Approximate values from a learned model for known or invented materials (not simulated directly)

ML-r²SCAN+rVV10 predicts that Cmcm CaAg(010) on Pm-3m Na3OCl(100) (remark: this method failed a lab check) has a separation work of 1.00 J m⁻².
ML-r2SCAN predicts that Zr₃Nb₂Ga₄CoIr₂ in P4/mmm has a ΔE_f of -0.62 eV atom⁻¹.
ML-r2SCAN predicts that Bi₂ZrO₄Se in P4/mmm has a G-modulus of 54 GPa.
ML-r2SCAN predicts that the (010) surface of Sr(OH)2 in Pnma (from the bulk band edges) has an IP of 5.41 eV.